Approximate values: calculated results with some random noise added.

Approximate r2SCAN (VASP, relaxed, spin orbit: False) puts the shift in the Schottky barrier for electrons for In for Si in plane 2 (site 1, with 4 Si as neighbours) at a contact of amorphous Ti0.50Si0.50 on Si, sample 15 at about 0.05 eV.
Q: What is the approximate r2SCAN (VASP, unrelaxed, k points: 2) shift in the Schottky barrier for electrons for S substituting for Ge in an amorphous Ti<sub>0.62</sub>(Si,Ge)0.38 contact film on Si<sub>0.5</sub>Ge<sub>0.5</sub> (sample 4, site 6, 7 Ti and 2 Si neighbors)? A: about -0.02 eV.
The shift in the Schottky barrier for electrons for B for Si in plane 5 (site 2, with 4 Si as neighbours) at a contact of amorphous Ti0.50Si0.50 on Si, sample 5, according to approximate r2SCAN (VASP, unrelaxed, cells: 4), is about 1.1 eV.
This section concerns Sb_Si at the a-Ti<sub>0.50</sub>(Si,Ge)0.50/Si<sub>0.5</sub>Ge<sub>0.5</sub> contact (sample 2, plane 4, site 1, neighbours: 1 Ge, 3 Si), whose shift in the Schottky barrier for electrons in approximate r2SCAN (VASP, relaxed, spin orbit: False) is -0.67 eV.
Q: What is the approximate r2SCAN (VASP, relaxed, spin orbit: False) shift in the Schottky barrier for electrons for Sb_Si at the a-Ti<sub>0.50</sub>(Si,Ge)0.50/Si<sub>0.5</sub>Ge<sub>0.5</sub> contact (sample 2, plane 5, site 1, neighbours: 2 Ge, 2 Si)? A: -0.70 eV.
In the case of the indium impurity occupying silicon site 4 in plane 4, surrounded by 4 Si, at an amorphous Pt<sub>0.50</sub>Si<sub>0.50</sub> contact on silicon (sample 3), the shift in the Schottky barrier for electrons from approximate r2SCAN (VASP, relaxed, k points: 4, spin orbit: False) is about 0.0 eV.
The shift in the Schottky barrier for electrons that approximate HSE06+SOC assigns to the antimony impurity occupying silicon site 1 in plane 5, surrounded by 4 Si, at an amorphous Mo<sub>0.33</sub>Si<sub>0.67</sub> contact on silicon (sample 2) is about -1.1 eV.
Checked the approximate r2SCAN (VASP, relaxed) shift in the Schottky barrier for electrons for a-Ti<sub>0.50</sub>Si<sub>0.50</sub>/Si contact sample 1 with interstitial Se in the film (site 2, neighbors: 2 Ti, 6 Si) and got 0.0 eV.
Note on Ga for Si in plane 4 (site 1, with 4 Si as neighbours) at a contact of amorphous Zr0.50Si0.50 on Si, sample 1: shift in the Schottky barrier for electrons with approximate r2SCAN (VASP, relaxed, k points: 6) is 0.4 eV.
The shift in the Schottky barrier for electrons for Ga for Si in plane 4 (site 1, with 2 Ge and 2 Si as neighbours) at a contact of amorphous Ti0.62(Si,Ge)0.38 on Si0.5Ge0.5, sample 1, according to approximate HSE06+SOC, is about 0.68 eV.
Note on Ga for Ge in the film (site 6, with 3 Ti, 1 Ge and 2 Si as neighbours) at a contact of amorphous Ti0.33(Si,Ge)0.67 on Si0.5Ge0.5, sample 3: shift in the Schottky barrier for electrons with approximate r2SCAN (Ansatz, unrelaxed, k points: 2) is -0.06 eV.
